{"formula": "tantalum(110)/rock salt-type magnesium oxide (110)", "xc": "ML-r2SCAN+rVV10", "remark": "this method failed a lab check", "work of separation [J/m²]": 2.43}
{"formula": "CuZn(110)/rock salt-type titanium carbide (110)", "xc": "ML-r2SCAN+rVV10", "remark": "this method failed a lab check", "work of separation [J/m²]": 3.46}
{"formula": "nickel(001)/olivine-type magnesium orthosilicate (100)", "xc": "ML-r2SCAN+rVV10", "remark": "this method failed a lab check", "work of separation [J/m²]": 1.25}
{"formula": "Cu₃Au(111)/rock salt-type zirconium carbide (110)", "xc": "ML-r2SCAN+rVV10", "remark": "this method failed a lab check", "work of separation [J/m²]": 3.23}
{"formula": "CuAu(101)/orthorhombic perovskite-type sodium tantalate (001)", "xc": "ML-r2SCAN+rVV10", "remark": "this method failed a lab check", "work of separation [J/m²]": 0.73}
{"formula": "bismuth(0001)/N-terminated ε-Fe2N-type ditantalum nitride (1̄21̄1)", "xc": "ML-r2SCAN+rVV10", "remark": "this method failed a lab check", "work of separation [J/m²]": 1.25}
{"formula": "molybdenum(110)/silicon carbide (101̄0) (4H type)", "xc": "ML-r2SCAN+rVV10", "remark": "this method failed a lab check", "work of separation [J/m²]": 4.08}
{"formula": "Ta(110) on ScN(001) (rock salt structure)", "xc": "ML-r2SCAN+rVV10", "remark": "this method failed a lab check", "work of separation [J/m²]": 2.22}